- amorphous Ba0.8La0.2O1.1 on 4H-SiC: ML-r2SCAN with hybrid band edges (remark: a learned potential made the glass; this method failed a lab check) conduction-band offset ΔEc (Ba0.8La0.2O1.1 relative to 4H-SiC) -0.49 eV
- Sr0.8B0.2O1.1/monolayer MoS2 interface: ML-r2SCAN with hybrid band edges (remark: a learned potential made the glass; this method failed a lab check) conduction-band offset ΔEc (Sr0.8B0.2O1.1 relative to MoS2) 3.29 eV
- amorphous Lu0.6B0.4O1.5 on monolayer MoS2: ML-r2SCAN with hybrid band edges (remark: a learned potential made the glass; this method failed a lab check) conduction-band offset ΔEc (Lu0.6B0.4O1.5 relative to MoS2) 3.24 eV
- Al0.5Zr0.5O1.07N0.46/4H-SiC interface: ML-r2SCAN with hybrid band edges (remark: a learned potential made the glass; this method failed a lab check) conduction-band offset ΔEc (Al0.5Zr0.5O1.07N0.46 relative to 4H-SiC) 0.15 eV
- GaN0.27O1.09/GaN interface: ML-r2SCAN with hybrid band edges (remark: a learned potential made the glass; this method failed a lab check) conduction-band offset ΔEc (Ga1O1.09N0.27 relative to GaN) 0.17 eV
- Tm0.6Si0.4O1.7/GaN interface: ML-r2SCAN with hybrid band edges (remark: a learned potential made the glass; this method failed a lab check; 4f levels left out) conduction-band offset ΔEc (Tm0.6Si0.4O1.7 relative to GaN) 2.56 eV
- Tm0.8Lu0.2O1.5/GaN interface: ML-r2SCAN with hybrid band edges (remark: a learned potential made the glass; this method failed a lab check; 4f levels left out) conduction-band offset ΔEc (Tm0.8Lu0.2O1.5 relative to GaN) 1.35 eV
- Ca0.6Hf0.4O1.4/GaSb interface: ML-r2SCAN with hybrid band edges (remark: a learned potential made the glass; this method failed a lab check) conduction-band offset ΔEc (Ca0.6Hf0.4O1.4 relative to GaSb) 2.23 eV
- amorphous P0.9Nb0.1O2.5 on 4H-SiC: ML-r2SCAN with hybrid band edges (remark: a learned potential made the glass; this method failed a lab check) conduction-band offset ΔEc (P0.9Nb0.1O2.5 relative to 4H-SiC) 3.32 eV
- amorphous Hf0.8Sn0.2O2 on monolayer WS2: ML-r2SCAN with hybrid band edges (remark: a learned potential made the glass; this method failed a lab check) conduction-band offset ΔEc (Hf0.8Sn0.2O2 relative to WS2) 0.96 eV
- Sc0.9Hf0.1O1.55/GaN interface: ML-r2SCAN with hybrid band edges (remark: a learned potential made the glass; this method failed a lab check) conduction-band offset ΔEc (Sc0.9Hf0.1O1.55 relative to GaN) 1.70 eV
- Sc0.6Ta0.4O1.9/monolayer MoS2 interface: ML-r2SCAN with hybrid band edges (remark: a learned potential made the glass; this method failed a lab check) conduction-band offset ΔEc (Sc0.6Ta0.4O1.9 relative to MoS2) 1.93 eV